Machine-learning estimates, not calculations

Crystal & Method & Remark & Result \\
\hline
Pa-3 CuS2(100) on R-3m CuFeO2(01-12) & ML-r²SCAN+rVV10 & this method failed a lab check: work of separation & work per unit area to separate the interface into two free surfaces 0.72 J m⁻² \\
cubic scandium trialuminide (111) on top of cubic BaMoO3 (111) & ML-r²SCAN+rVV10 & - & work per unit area to separate the interface into two free surfaces 3.31 J m⁻² \\
cubic lanthanum monosulfide (100) on top of fcc actinium (100) & ML-r²SCAN+rVV10 & - & work per unit area to separate the interface into two free surfaces 1.39 J m⁻² \\
hexagonal titanium (10-11) on top of α-Pt2Si (101) & ML-r²SCAN+rVV10 & - & work per unit area to separate the interface into two free surfaces 4.2 J m⁻² \\
orthorhombic trinickel boride (001) on top of hexagonal palladium silicide (10-10) & ML-r²SCAN+rVV10 & - & work per unit area to separate the interface into two free surfaces 3.84 J m⁻² \\
B-terminated aluminium diboride-type scandium diboride (11−21)/copper (111) interface & ML-r²SCAN+rVV10 & this method has passed no lab check, and failed one on pairs that react & reversible work per unit area to separate the interface into two free surfaces 3.68 J m⁻² \\
Fd-3m Ge(100) on Pm-3m CsPbCl3(100) & ML-r²SCAN+rVV10 & - & work per unit area to separate the interface into two free surfaces 0.4 J m⁻² \\
CuAl2-type ditantalum boride (101)/nickel monoaluminide (110) interface & ML-r²SCAN+rVV10 & this method has passed no lab check, and failed one on pairs that react & reversible work per unit area to separate the interface into two free surfaces 3.89 J m⁻² \\
cubic potassium manganese fluoride (111) on top of trigonal magnesium bromide (0001) & ML-r²SCAN+rVV10 & - & work per unit area to separate the interface into two free surfaces 0.19 J m⁻² \\
hexagonal nickel nitride (10-11) on top of orthorhombic lead zirconate (001) & ML-r²SCAN+rVV10 & this method failed a lab check: work of separation & work per unit area to separate the interface into two free surfaces 2.11 J m⁻² \\
cubic LiZn (110) on top of cubic indium phosphide (100) & ML-r²SCAN+rVV10 & this method failed a lab check: work of separation & work per unit area to separate the interface into two free surfaces 1.86 J m⁻² \\
monoclinic Ta2Se3 (10-1) on top of trigonal silicon ditelluride (10-10) & ML-r²SCAN+rVV10 & - & work per unit area to separate the interface into two free surfaces 0.24 J m⁻² \\
tetragonal Zr3Te (101) on top of cubic Sc3InN (111) & ML-r²SCAN+rVV10 & - & work per unit area to separate the interface into two free surfaces 2.4 J m⁻² \\
orthorhombic vanadium monoboride (010) on top of tetragonal potassium uranate (001) & ML-r²SCAN+rVV10 & this method failed a lab check: work of separation & work per unit area to separate the interface into two free surfaces 1.34 J m⁻² \\
Pt3Sn(111) on TiSi2(010) (C54 structure) & ML-r²SCAN+rVV10 & this method has passed no lab check, and failed one on pairs that react & reversible work per unit area to separate the interface into two free surfaces 3.57 J m⁻² \\
cubic HfRu (110) on top of cubic Pd3Sn (110) & ML-r²SCAN+rVV10 & - & work per unit area to separate the interface into two free surfaces 3.93 J m⁻² \\
hexagonal YGa2 (0001) on top of orthorhombic distrontium silicide (100) & ML-r²SCAN+rVV10 & this method failed a lab check: work of separation & work per unit area to separate the interface into two free surfaces 1.31 J m⁻² \\
L12 CuAu3 (100) on top of tetragonal BaNb7O9 (001) & ML-r²SCAN+rVV10 & - & work per unit area to separate the interface into two free surfaces 1.25 J m⁻² \\
antifluorite dirhodium phosphide (110) on top of CrB-type tantalum monoboride (001) & ML-r²SCAN+rVV10 & - & work per unit area to separate the interface into two free surfaces 4 J m⁻² \\
Fm-3m Co2MnSi(211) on I4/mcm Ta2Ni(211) & ML-r²SCAN+rVV10 & - & work per unit area to separate the interface into two free surfaces 4.88 J m⁻² \\
face-centered cubic nickel (100) on top of monoclinic indium germanate (010) & ML-r²SCAN+rVV10 & this method failed a lab check: work of separation & work per unit area to separate the interface into two free surfaces 1.75 J m⁻² \\
I4/mcm Fe2B(211) on P63/mmc Er(10-10) & ML-r²SCAN+rVV10 & - & work per unit area to separate the interface into two free surfaces 3.65 J m⁻² \\
hexagonal tungsten disulfide (0001) on top of γ-AgI (111)B & ML-r²SCAN+rVV10 & - & work per unit area to separate the interface into two free surfaces 0.21 J m⁻² \\
Im-3m Ta(100) on Fm-3m Al(111) & ML-r²SCAN+rVV10 & - & work per unit area to separate the interface into two free surfaces 3.87 J m⁻² \\